- Ti4Te3 (space group P6/mmm), neutral Ti vacancy, Ti-rich: ML-r²SCAN defect formation enthalpy ΔHf 0.31 eV
- monoclinic CaClO4Re (space group #12), at 300 K: ML-r²SCAN monoisotopic lattice thermal conductivity 1.06 W/(m K)
- rhombohedral C16Si14TiZr (space group #160): ML-r²SCAN ion-clamped dielectric constant (r²SCAN) 7.54
- a-Si16C76H8 (2.616 g/cc): ML-r²SCAN+rVV10 (remark: a learned potential made the glass) formation energy per atom (E_form) 0.48 eV/atom
- Ir(100)/1L WSSe (Se side down) contact: ML-r²SCAN+rVV10 with HSE06 band edges (remark: this method failed a lab check) Schottky barrier to the conduction band 1.12 eV
- orthorhombic BiNiSe (space group #31), (010)-oriented surface: ML-RPBE RPBE-calculated adsorption energy E_ads for OH 0.79 eV
- cubic NiO7W2 (space group #205), (511)-oriented surface: ML-r²SCAN+U VBM depth below vacuum 8.37 eV
- a-Mg32Si6As12S50: ML-r²SCAN+D3 (remark: a learned potential made the glass) estimated energy gap excluding band tails 2.65 eV
- trigonal AsTe5Zr4 (space group #156): ML-r²SCAN+rVV10 plasma energy ħω_p 2.51 eV
- orthorhombic B5O12Yb3 (space group #53), neutral vacant O site, O-rich: ML-r²SCAN defect formation enthalpy ΔHf 4.27 eV
- monoclinic BLiSSe (space group #9): ML-r²SCAN electron band mass 0.43 m_0
- Mg(0001) on Ta-ended Ta2N(10−11) (ε-Fe2N structure): ML-r²SCAN+rVV10 (remark: this method failed a lab check) work of interfacial separation per unit area 2.89 J/m²
- CoCrTe6 (space group R-3), neutral Co vacancy, Co-rich: ML-r²SCAN defect formation enthalpy ΔHf 1.31 eV
- Ni2Si on AlAs(001): ML-r²SCAN with HSE06 band edges (remark: this method failed a lab check) Schottky barrier to the conduction band 0.95 eV
- film of hexagonal LaCu2(10-11) on cubic AlAs(110): ML-r²SCAN+rVV10 with HSE06 band edges (remark: this method failed a lab check) Schottky barrier to the conduction band 0.80 eV
- monoclinic BeC4Ca3 (space group #12), neutral vacant C site, C-rich: ML-r²SCAN defect formation enthalpy ΔHf 1.66 eV
- cubic MgS (space group #225), substitutional O on the S site, in the growth that favours it most: ML-r²SCAN with HSE06 band edges (remark: further charges may be stable) formation energy ΔEf with the Fermi level at the center of the bandgap 1.32 eV
- TaNb2Ga2Mo3C4 (space group I41md): ML-r²SCAN shear modulus of elasticity 134 GPa
- amorphous SiO2/HfO2 interface with 10.9×10¹⁴ uranium atoms per cm² added as an oxide layer: ML-r²SCAN (remark: a learned potential made the glass; this method failed a lab check; the HfO2 is largely crystalline) ΔVt -0.257 V
- amorphous 40.8B2O3·42.3SiO2·16.9WO3: ML-r²SCAN (remark: a learned potential made the glass) static dielectric constant 4.33
- amorphous 94.2SiO2·5.8Al2O3: ML-r²SCAN+rVV10 (remark: a learned potential made the glass) Young modulus 71 GPa
- Ni5Ge3 (space group C2/c): ML-PBEsol shear modulus of elasticity 61 GPa
- tetragonal Ca3GeO5 (space group #108): ML-r²SCAN+rVV10 estimated band gap 3.39 eV
- Y5Ge3 on Si(111), with segregated Se: ML-r²SCAN with HSE06 band edges (remark: this method failed a lab check) Schottky barrier to the conduction band 0.30 eV
- tetragonal CuH3Ni2 (space group #139): ML-r²SCAN shear modulus of elasticity 57 GPa
- Si(100) covered by CaBi2, with interfacial Sb: ML-r²SCAN specific interfacial energy 0.34 J/m²
- cubic LiI(110) covered by tetragonal CuInS2(110), coincidence cell 2: ML-r²SCAN+rVV10 with HSE06 band edges valence band lineup (film measured from the substrate) 0.98 eV
- graphite/1L GeS contact: ML-r²SCAN+rVV10 with HSE06 band edges (remark: this method failed a lab check) Schottky barrier to the conduction band 1.55 eV
- Ba dissolved in Mo at 500 K: ML-r²SCAN ΔG_seg (bulk → GB) -2.56 eV
- triclinic Ba2Co4CrF22Mg4 (space group #2): ML-HSE06 estimated band gap 3.95 eV
- GaN(10-10) covered by Ni2P: ML-r²SCAN with HSE06 band edges (remark: this method failed a lab check) Schottky barrier to the conduction band 0.93 eV
- orthorhombic Nb4PtTa2Zr (space group #47), (211)-oriented surface: ML-r²SCAN surface energy 2.41 J/m²